Machine-learning estimates, not calculations

| Crystal | Space group | System | Theory | Result |
|---|---|---|---|---|
| monoclinic ZrO2 | P21/c | B_Zr-Na_Zr complex | ML-HSE06 | fixed-charge binding energy (q = -2) 1.24 eV |
| β-Ga2O3 | - | N at an O site paired with an O_i interstitial | ML-estimated HSE06 | binding energy associated with N_O(+1) + O_i(0) → N_O–O_i(+1) 1.26 eV |